Calculated results with some random noise added

| Compound | System | Functional | Remark | Binding energy (positive if they attract) (S_O(+6) + v_O(+2) → S_O–v_O(+8)) [eV] |
|---|---|---|---|---|
| monoclinic HfO2 | vacancy–S defect pair (V_O–S_O) | approximate HSE | S_O–v_O(+8) is lower with its parts further apart; S_O–v_O(+8) has rearranged away from the named sites; S_O–v_O(+8) may not be converged; the host may rearrange around S_O–v_O(+8); the host may rearrange around S_O(+6); S_O(+6) may not be converged; a level of S_O–v_O may be missing | -1.93 |